Surrogate-model predictions:

La3AlS6 (space group Cmc21) was studied in ML-r2SCAN+rVV10 and r2SCAN, where its I_IR of the strongest band equals 715 km/mol.

InZnMgAsN₄ (space group I-4) was studied in ML-r²SCAN, where its I_IR of the strongest band equals 2167 km/mol.

CrO₃ (space group R3c) was studied in ML-r²SCAN, where its I_IR of the strongest band equals 1836 km/mol.

Cd₂PO₄ (space group P4₂/n) was studied in ML-r2SCAN+U and HSE06, where its I_IR of the strongest band equals 1601 km/mol.

MoCoCa₅IO₈ (space group R32) was studied in ML-r2SCAN+U and HSE06, where its I_IR of the strongest band equals 2333 km/mol.

VHf₂Pb₃O₉ (space group C2/m) was studied in ML-r2SCAN+U and HSE06, where its I_IR of the strongest band equals 2879 km/mol.

Cr₂AlPrO₆ (space group P-1) was studied in ML-r2SCAN+U and HSE06, where its I_IR of the strongest band equals 1171 km/mol.

Within ML-r²SCAN, Na4Rh3Ge3O12Br (space group P-43n) is found to have an I_IR of the strongest band of 4859 km/mol.

Within ML-r2SCAN+U and HSE06, MnRbP₄O₁₂ (space group C2/m) is found to have an I_IR of the strongest band of 2909 km/mol.

Within ML-r²SCAN, ZnHgS2 (space group Pmn21) is found to have an I_IR of the strongest band of 308 km/mol.

Within ML-r2SCAN+U and HSE06, MoCdTlF₆ (space group P-31c) is found to have an I_IR of the strongest band of 850 km/mol.

Within ML-r2SCAN and HSE06, CuTlCs₂F₆ (space group Fm-3m) is found to have an I_IR of the strongest band of 1455 km/mol.

YCa₃N₃ (space group Cmcm) was studied in ML-r²SCAN, where its I_IR of the strongest band equals 1986 km/mol.

Within ML-r2SCAN+rVV10 and r2SCAN, Hg2SiTe2Se2 (space group P21/m) is found to have an I_IR of the strongest band of 427 km/mol.

RbTbGeS4 (space group P21) was studied in ML-r2SCAN+rVV10 and r2SCAN, where its I_IR of the strongest band equals 316 km/mol.

Sc₂Sn₂O₇ (space group Fd-3m) was studied in ML-PBEsol+U, where its I_IR of the strongest band equals 4393 km/mol.

Within ML-r²SCAN, TiGeO₄ (space group C222₁) is found to have an I_IR of the strongest band of 1755 km/mol.

Within ML-r²SCAN, AlAgSeO (space group Cc) is found to have an I_IR of the strongest band of 556 km/mol.

YF3 (space group R-3c) was studied in ML-r²SCAN, where its I_IR of the strongest band equals 636 km/mol.

SrSc4GeB2O12 (space group P-4m2) was studied in ML-r2SCAN+U and HSE06, where its I_IR of the strongest band equals 3754 km/mol.

HgTmO₅As (space group P-1) was studied in ML-r²SCAN, where its I_IR of the strongest band equals 927 km/mol.

MgLi₂F₄ (space group Fdd2) was studied in ML-r²SCAN, where its I_IR of the strongest band equals 345 km/mol.

PbZnCu₂S₄ (space group I-42m) was studied in ML-r²SCAN, where its I_IR of the strongest band equals 863 km/mol.

Within ML-r²SCAN, SnLi₂S₂ (space group P-3m1) is found to have an I_IR of the strongest band of 1480 km/mol.

MnK₂Se₂ (space group Ibam) was studied in ML-r2SCAN+rVV10 and HSE06, where its I_IR of the strongest band equals 193 km/mol.

Within ML-r2SCAN+rVV10 and r2SCAN, MnAs₂F₁₂ (space group P-1) is found to have an I_IR of the strongest band of 517 km/mol.

Hf2ON2 (space group Pnma) was studied in ML-r²SCAN, where its I_IR of the strongest band equals 2015 km/mol.

ZnCaBaSb₂ (space group Cmc2₁) was studied in ML-r2SCAN+rVV10 and r2SCAN, where its I_IR of the strongest band equals 287 km/mol.

Li₂K₂GeO₄ (space group P-1) was studied in ML-r²SCAN, where its I_IR of the strongest band equals 511 km/mol.

Mo₃Sn₂O₈ (space group Pmn2₁) was studied in ML-r2SCAN+U and PBEsol+U, where its I_IR of the strongest band equals 2253 km/mol.

Within ML-r2SCAN+rVV10 and r2SCAN, La₂Te₂S (space group Cmc2₁) is found to have an I_IR of the strongest band of 435 km/mol.

Nb₅ScTe₂O₁₈ (space group Pnn2) was studied in ML-r²SCAN, where its I_IR of the strongest band equals 4751 km/mol.